a-(Al₂O₃)₀.₄₆(TiO₂)₀.₅₄
functional: ML-r²SCAN+rVV10
remark: a learned potential made the glass
density: 3.50 g/cm3

a-Co₃₈W₂₅N₂₈H₉ (at.%, density 2.764 g/cm³)
functional: ML-r²SCAN+rVV10
remark: a learned potential made the glass
modulus of elasticity in tension: 270 GPa

Al₃Br₂₀Ga₂Rb₅ [Pnma]
functional: ML-HSE06
high-frequency relative permittivity: 2.88

Zr₂Si(101) deposited on Pb(100)
functional: ML-r²SCAN+rVV10
remark: this method failed a lab check
ideal work of separation (W_sep): 2.01 J m⁻²

Bi2Ti2O7 [C2/m], Nb on Ti's site
functional: ML-HSE06
remark: further charges may be stable
trap level E_t − E_v (0/+1): 3.32 eV

Ca2Ag3Zn [Cm]
functional: ML-r²SCAN
formation energy from the elements: -0.28 eV per atom

LaY7AlGa21Co8 [I-4]
functional: ML-r²SCAN
shear elastic modulus: 60 GPa

Ag2VO3(OH) [P21], (101) surface
functional: ML-r²SCAN
E_surf: 0.31 J m⁻²

PSi₂Sr₅ [I4/mcm], (101) slab
functional: ML-r²SCAN+rVV10
E_surf: 0.77 J m⁻²

Yb2Si3TeO12 [P2]
functional: ML-HSE06
estimated band gap E_g: 4.61 eV

Au₂Cs₄IO [C2]
functional: ML-r²SCAN+rVV10
effective hole mass: 5.6 m_e

1L-PdSe₂/NiAl(110)
functional: ML-r²SCAN+rVV10 with HSE06 band edges
remark: this method failed a lab check
Schottky barrier height for electrons: 1.02 eV

Ga₆Pd₈SbSn [R-3m], (11-20) slab
functional: ML-r²SCAN
electron work function: 4.63 eV

Au₂YZn₄ [Cmmm], (201) slab
functional: ML-r²SCAN
E_surf: 1.05 J m⁻²

C₈H₁₈N₃S₃V [P2₁], antisite N on the S sublattice
functional: ML-DD-RSH-CAM
remark: further charges may be stable
trap level E_t − E_v (-1/0): 2.94 eV

β-Al₀.₂₅Ga₁.₇₅O₃/β-In₀.₅Ga₁.₅O₃ heterojunction on a (−201) β-Al₀.₇₅In₀.₅Ga₀.₇₅O₃ substrate
functional: an ML model of a dielectric-dependent hybrid+SOC
remark: this method failed a lab check
band offset VBM(β-Al₀.₂₅Ga₁.₇₅O₃) − VBM(β-In₀.₅Ga₁.₅O₃): -0.21 eV

Cd₂O₆PaSc [R3]
functional: ML-r²SCAN
effective hole mass: 2.51 m_e

Ge₂MnPt₉ [P4/mmm]
functional: ML-r²SCAN
Drude plasma frequency: 3.09 eV

Fe₇Sc₆ [R-3m]
functional: ML-r²SCAN
incompressibility: 93 GPa

OTi₉ [P3m1]
functional: ML-r²SCAN+rVV10
shear elastic modulus: 59 GPa

β-In₀.₂₅Ga₁.₇₅O₃/β-Al₀.₂₅In₀.₅Ga₁.₂₅O₃ heterojunction on a (010) β-Al₀.₇₅In₀.₂₅GaO₃ substrate
functional: an ML model of a dielectric-dependent hybrid+SOC
remark: this method failed a lab check
band offset VBM(β-In₀.₂₅Ga₁.₇₅O₃) − VBM(β-Al₀.₂₅In₀.₅Ga₁.₂₅O₃): -0.18 eV

Ba2AcO4 [C2]
functional: ML-r²SCAN
ε_s: 21.8

monolayer MoSSe (S side down) on TiSe2
functional: ML-r²SCAN+rVV10
work of adhesion W_adh for rigid separation: 0.28 J m⁻²

BeNNa [P2₁/c], N monovacancy
functional: ML-HSE06
remark: further charges may be stable
trap level E_t − E_v (-1/0): 3.40 eV

Ag₂C₂O₆Rb [P-1], (110) slab
functional: ML-RPBE
adsorption energy of atomic oxygen at the GGA-RPBE level: 3.35 eV

Ag₃KSe₂ [C2/m]
functional: ML-r²SCAN
electronic dielectric permittivity ε_el (r2SCAN meta-GGA): 7.84

CaGe₇N₁₂Si₂ [F-43m]
functional: ML-r²SCAN
effective hole mass: 2.43 m_e

1L-PtS₂/TaC(100)
functional: ML-r²SCAN+rVV10 with HSE06 band edges
remark: this method failed a lab check
Schottky barrier height for electrons: 0.75 eV

a-Ge₂₃Si₄₄Te₃₃ (at.%)
functional: ML-r²SCAN+rVV10
remark: a learned potential made the glass
formation energy relative to the pure elements: 0.12 eV per atom

B₁₀Ba₅Ge₄Zn₆ [P6mm], (0001) slab
functional: an ML model of the study of adsorption in HSE06 (starting from r²SCAN's structures)
HSE06 adsorption energy of H: -0.50 eV

SrV(SO4)2 [C2/m]
functional: ML-HSE06
estimated band gap E_g: 4.27 eV

Pd2H3 [P3m1]
functional: ML-r²SCAN
shear elastic modulus: 28.6 GPa